PdTi(PO4)2 in P21/c
functional: ML-r2SCAN+U
remark: without LO-TO splitting
maximum zone-center phonon frequency (no LO-TO splitting): 1230 1/cm

MgZrO3 in R3c, neutral O vacancy, O-rich
functional: ML-DFT-r2SCAN
E_f: 7.15 eV